Machine-learning estimates for materials that may not exist

When monolayer PtS2 on As(0001) is calculated with ML-r2SCAN+rVV10, the unrelaxed work of separation is 0.28 J/m².